BiMg2O2(VO4) [Cmcm], (110) surface, from the bulk band edges
functional: ML-DFT-r2SCAN
valence band maximum below the vacuum level: 6.78 eV

Ag4TeS5 [No. 87], (110) surface plane
functional: an ML model of the study of adsorption in HSE06+D4 (starting from r2SCAN's structures)
N adsorption energy (HSE06+D4): 1.55 eV